Estimates for ideal, clean interfaces

According to ML-r2SCAN+rVV10, tetragonal TaAs (103)/orthorhombic NaAlF4 (010) (remark: this method failed a lab check: work of separation) has an ideal work of separation (W_sep) of 0.22 J m⁻².